Output of a DFT surrogate for real and hypothetical materials (not calculations).

PdBi2/GaSb(110) by ML-r2SCAN with HSE06 band edges (remark: this method failed a lab check) -> Schottky barrier Φ_p 0.07 eV
Ta2NbAl2 (space group P4/mbm) by ML-r²SCAN -> 650 nm reflectance 49.9 %
V2IrGe (space group P21/m, #11) by ML-r²SCAN -> maximum Drude plasma frequency 3.53 eV
Ca2InSbAs (space group P21/m, #11) by ML-r2SCAN+rVV10 -> dip reflectivity R_dip 35.8 %